* GaIn₆Fe [P4/mmm]: ML-DFT (r2SCAN) ħω of the lowest plasmon 12.0 eV
* In₄CuMn₂ [I4/mmm]: ML-DFT (r2SCAN) ħω of the lowest plasmon 12.4 eV
* Ba4Al8In3SnPt4 [Pbam]: ML-DFT (r2SCAN) ħω of the lowest plasmon 11.9 eV
* Fe8Ru [I4/mmm]: ML-DFT (r2SCAN) ħω of the lowest plasmon 9.0 eV